Compound	Space group	Method	Remark	Result
Ir₂₁Ta₃WY₂	No. 10	ML-r2SCAN meta-GGA	-	vibrational contribution to the free energy at 200 K 1 meV per atom
Na(110) on SiC(11−20) (4H structure)	-	ML-r2SCAN+rVV10	this method failed a lab check	contact angle 2 deg